Estimated by a model fitted to DFT

| crystal | method | remark | work of separation [J/m²] |
|---|---|---|---|
| hexagonal Pt2Ge(11-21)/bcc W(110) junction | estimated r2SCAN+rVV10 | - | 4.43 |
| Fd-3m Ge(110) on Fm-3m BaO(100) | estimated r2SCAN+rVV10 | - | 0.75 |
| Pnma LaInO3(100) on F-43m CdS(110) | estimated r2SCAN+rVV10 | - | 1.11 |
| hexagonal Ta5N6(10-10)/trigonal GeO2(10-11) junction | estimated r2SCAN+rVV10 | this method failed a lab check: work of separation | 3.08 |
| fergusonite GdNbO4(010)/hexagonal AlN(11-20) junction | estimated r2SCAN+rVV10 | - | 2.92 |
| orthorhombic Sr3Sn2O7(100)/orthorhombic SrBi2Ta2O9(100) junction | estimated r2SCAN+rVV10 | - | 1.41 |
| V2C(111)–Al(001) interface | estimated r2SCAN+rVV10 | this method has passed no lab check, and failed one on pairs that react | 3.37 |
| Fm-3m Co2MnSi(110) on Pm-3m AuZn(111) | estimated r2SCAN+rVV10 | - | 2.66 |
| P63/mcm Ti5Si3(10-10) on Fm-3m NbN(100) | estimated r2SCAN+rVV10 | - | 3.58 |
| tetragonal CoPt(001)/tetragonal Ba3TiS5(001) junction | estimated r2SCAN+rVV10 | this method failed a lab check: work of separation | 1.23 |
| orthorhombic Cu2GeTe3(010)/cubic CaO(100) junction | estimated r2SCAN+rVV10 | this method failed a lab check: work of separation | 0.38 |
| tetragonal InBi(102)/bcc V(110) junction | estimated r2SCAN+rVV10 | - | 2.45 |
| bcc Nb(110)/MAX-phase Zr2InN(10-10) junction | estimated r2SCAN+rVV10 | - | 2.01 |
| hexagonal CdSe(11-20)/orthorhombic ZnSiN2(010) junction | estimated r2SCAN+rVV10 | - | 0.87 |
| orthorhombic V2MoO8(010)/orthorhombic Bi2GeO5(100) junction | estimated r2SCAN+rVV10 | - | 0.68 |
| α-Pa(101)/hexagonal TaSi2(10-10) junction | estimated r2SCAN+rVV10 | - | 4.19 |
| orthorhombic AuSn4(110)/tetragonal RbN3(101) junction | estimated r2SCAN+rVV10 | this method failed a lab check: work of separation | 0.46 |
| D022 NbGa3(001)/cubic Si(100) junction | estimated r2SCAN+rVV10 | this method failed a lab check: work of separation | 3.55 |
| orthorhombic Pd2B(110)/hexagonal Ti5Si3(10-11) junction | estimated r2SCAN+rVV10 | - | 3.76 |
| orthorhombic Ba2ZnSb2(110)/orthorhombic Ba2ZnBi2(011) junction | estimated r2SCAN+rVV10 | - | 1.07 |
| Fm-3m Co(100) on R-3 BaSnF6(01-12) | estimated r2SCAN+rVV10 | this method failed a lab check: work of separation | 0.42 |
| cubic BeSe(110)/rhombohedral Sb2TeSe2(0001) junction | estimated r2SCAN+rVV10 | - | 0.25 |
| rhombohedral LiPb(10-11)/orthorhombic YSi(111) junction | estimated r2SCAN+rVV10 | - | 1.33 |
| R-3m TlErS2(0001) on P-421m BaS3(001) | estimated r2SCAN+rVV10 | - | 0.22 |